Estimated by a model fitted to DFT

ML-predicted HSE gives F on O's site next to Nb on Al's site in θ-Al2O3 (C2/m) an Eb (energy released on pairing) for Fermi energy at mid-gap of -0.51 eV.